A fitted model's guesses for materials that may not exist (not calculations).

| formula | method | work per unit area to rigidly separate the interface [J/m²] |
|---|---|---|
| single-layer InSe contacted by NiTe2 | ML-r²SCAN+rVV10 | 0.27 |